# Machine-learning estimates for materials that may not exist (not simulated directly)

When La/Mo site exchange in orthorhombic lanthanum molybdenum oxide (La<sub>2</sub>Mo<sub>2</sub>O<sub>7</sub>) (#58) (charge: 0) is calculated with ML-r2SCAN+U, the site-exchange energy for two neighboring atoms is 3.72 eV.
When Mg and C on each other's sites in C3MgO (C2/m) (charge: 0) is calculated with ML-DFT-r2SCAN, the site-exchange energy for two neighboring atoms is 6.17 eV.
We ran ML-DFT-r2SCAN on Y/P site exchange in monoclinic Y<sub>6</sub>PS<sub>5</sub> (#12) (charge: 0) and found that its site-exchange energy for two neighboring atoms is 7.33 eV.
When Pa and In on each other's sites in PaIn2S4 (P4/nnc) (charge: 0) is calculated with ML-r2SCAN+rVV10, the site-exchange energy for two neighboring atoms is 1.41 eV.
When Te/Sr site exchange in monoclinic SrCa<sub>2</sub>(TeO<sub>3</sub>)<sub>3</sub> (#4) (charge: 0) is calculated with ML-DFT-r2SCAN, the site-exchange energy for two neighboring atoms is 2.39 eV.
We ran ML-r2SCAN+rVV10 on Pb and O on each other's sites in PbO (Fm-3m) (charge: 0) and found that its site-exchange energy for two neighboring atoms is 7.81 eV.
When Sb and Mg on each other's sites in MgSbF5 (Pbcm) (charge: 0) is calculated with ML-DFT-r2SCAN, the site-exchange energy for two neighboring atoms is 1.67 eV.
We ran ML-DFT-r2SCAN on Gd/Te site exchange in trigonal Gd<sub>3</sub>Te<sub>4</sub>Se<sub>2</sub> (#156) (charge: 0) and found that its site-exchange energy for two neighboring atoms is 2.94 eV.